# Neural-network predictions for possibly hypothetical materials

With ML-r2SCAN, we obtain for a neutral Ba vacancy in Ba3YAl9O18 (space group P63/m) (Ba-rich) an energy of formation of 10.12 eV.